Surrogate-model predictions

crystal; case; functional; remark; result
corundum (Al2O3); Se_O-Cr_i pair; ML-estimated HSE06; shallow levels aren't counted; thermodynamic charge transition level (0/-1) from the valence band 7.35 eV
polar orthorhombic HfO2; single Hf interstitial with Al occupying one Hf site as its nearest neighbour; ML-predicted HSE06; shallow levels aren't counted; ε(0/-1) − E_V 4.97 eV
4H-SiC; nearest-neighbor pair of substitutional tin on the carbon sublattice and a magnesium atom occupying a silicon site; ML-HSE06; shallow levels aren't counted; transition level above valence band (0/-1) 1.78 eV